Values estimated by a neural network for known or invented materials.

Crystal & Space group & System & Functional & Remark & Result \\
\hline
CaO$_{6}$SbTa & P$\bar{6}$, #174 & (0001) surface & ML-DFT-r2SCAN & - & E$_{vac}$ − E$_{VBM}$ 5.75 eV \\
OsSc$_{2}$Sn & P4/mmm, #123 & (110) surface & ML-DFT-r2SCAN & - & E$_{vac}$ − E$_{F}$ 4.06 eV \\
a-Si$_{27.7}$Ti$_{5.7}$O$_{66.7}$ & - & - & an ML model of a learned potential & - & mass density (ρ) 2.31 g/cm³ \\
AlGaN$_{2}$(000$\bar{1}$) contacted by NiAl & - & - & ML-DFT-r2SCAN & - & specific interface energy γ$_{i}$ 1.35 J/m^2 \\
BaCoDy$_{2}$O$_{5}$ & P4/mbm, #127 & - & ML-DFT-r2SCAN & - & static relative permittivity 22.4 \\
Cu with Mg in solid solution (600 K) & - & - & ML-DFT-r2SCAN & - & grain-boundary segregation free energy ΔG$_{seg}$ -0.46 eV \\
Bi$_{2}$F$_{6}$GaMo & I4/mmm, #139 & - & ML-r²SCAN+U & - & conduction-band effective mass 0.40 m₀ \\
YRh on Si(110) & - & - & ML-r²SCAN with HSE06 band edges & this method failed a lab check & n-type Schottky barrier height 0.42 eV \\